- glassy Ga0.4Ge0.35Si0.13Sb0.12: ML-r2SCAN+D3 (remark: a learned potential made the glass) estimated band gap excluding tail states 1.44 eV
- amorphous As88Sr12 oxynitride with 33% N: ML-HSE06 (remark: a learned potential made the glass) estimated E_g including tail states 3.29 eV
- glassy AlSiOxNy (Al:Si = 55:45, O:N = 62:38): ML-HSE06 (remark: a learned potential made the glass) estimated E_g including tail states 4.27 eV
- glassy Si0.26S0.74: ML-r2SCAN+D3 (remark: a learned potential made the glass) estimated band gap excluding tail states 3.03 eV
- glassy SiAlTaOxNy (Si:Al:Ta = 42:29:29, O:N = 77:23): ML-r2SCAN (remark: a learned potential made the glass) estimated E_g including tail states 2.77 eV
- amorphous Ge12Ga10Te78: ML-r2SCAN+D3 (remark: a learned potential made the glass) estimated band gap excluding tail states 0.92 eV
- glassy Si0.84Ti0.1Sc0.06O1.97: ML-r2SCAN (remark: a learned potential made the glass) estimated E_g including tail states 3.74 eV
- glassy Ge0.2Se0.14S0.66: ML-r2SCAN+D3 (remark: a learned potential made the glass) estimated band gap excluding tail states 2.32 eV